crystal  functional  remark  ΔVth [V]
stack with a mixed oxide of actinium (75%) and cerium (25%) between amorphous SiO2 and amorphous HfO2  ML-r2SCAN meta-GGA  a learned potential made the glass; this method failed a lab check; the HfO2 is largely crystalline  -0.563
amorphous SiO2/HfO2 with an oxide layer of 75% Lu and 25% Pa  ML-r2SCAN meta-GGA  a learned potential made the glass; this method failed a lab check; the HfO2 is largely crystalline  -0.128
amorphous SiO2/HfO2 with an oxide layer of 75% Dy and 25% Ag  ML-r2SCAN meta-GGA  a learned potential made the glass; this method failed a lab check; the HfO2 is largely crystalline  -0.685
amorphous SiO2/HfO2 with an oxide layer of 50% La and 50% Nb  ML-r2SCAN meta-GGA  a learned potential made the glass; this method failed a lab check; the HfO2 is largely crystalline  -0.374
MoO_x-inserted amorphous SiO2/HfO2 at a cation dose of 3.6×10¹⁴ cm⁻²  ML-r2SCAN meta-GGA  a learned potential made the glass; this method failed a lab check; the HfO2 is largely crystalline  -0.245
stack with a mixed oxide of titanium (75%) and technetium (25%) between amorphous SiO2 and amorphous HfO2  ML-r2SCAN meta-GGA  a learned potential made the glass; this method failed a lab check; the HfO2 is largely crystalline  -0.243
stack with a mixed oxide of dysprosium (50%) and gadolinium (50%) between amorphous SiO2 and amorphous HfO2  ML-r2SCAN meta-GGA  a learned potential made the glass; this method failed a lab check; the HfO2 is largely crystalline  -0.416
amorphous SiO2/HfO2 with an oxide layer of 75% Gd and 25% Eu  ML-r2SCAN meta-GGA  a learned potential made the glass; this method failed a lab check; the HfO2 is largely crystalline  -0.451
stack with a mixed oxide of zirconium (75%) and molybdenum (25%) between amorphous SiO2 and amorphous HfO2  ML-r2SCAN meta-GGA  a learned potential made the glass; this method failed a lab check; the HfO2 is largely crystalline  -0.143
stack with a mixed oxide of lead (75%) and gallium (25%) between amorphous SiO2 and amorphous HfO2  ML-r2SCAN meta-GGA  a learned potential made the glass; this method failed a lab check; the HfO2 is largely crystalline  -0.769
stack with a mixed oxide of neodymium (50%) and tin (50%) between amorphous SiO2 and amorphous HfO2  ML-r2SCAN meta-GGA  a learned potential made the glass; this method failed a lab check; the HfO2 is largely crystalline  -0.314
amorphous SiO2/HfO2 with an oxide layer of Bi, at 10.9×10¹⁴ cations/cm²  ML-r2SCAN meta-GGA  a learned potential made the glass; this method failed a lab check; the HfO2 is largely crystalline  -0.719
amorphous SiO2/HfO2 interface modified by a layer of uranium oxide  ML-r2SCAN meta-GGA  a learned potential made the glass; this method failed a lab check; the HfO2 is largely crystalline  -0.257
stack with a mixed oxide of cerium (75%) and carbon (25%) between amorphous SiO2 and amorphous HfO2  ML-r2SCAN meta-GGA  a learned potential made the glass; this method failed a lab check; the HfO2 is largely crystalline  -0.554
stack with a mixed oxide of tantalum (75%) and lanthanum (25%) between amorphous SiO2 and amorphous HfO2  ML-r2SCAN meta-GGA  a learned potential made the glass; this method failed a lab check; the HfO2 is largely crystalline  -0.264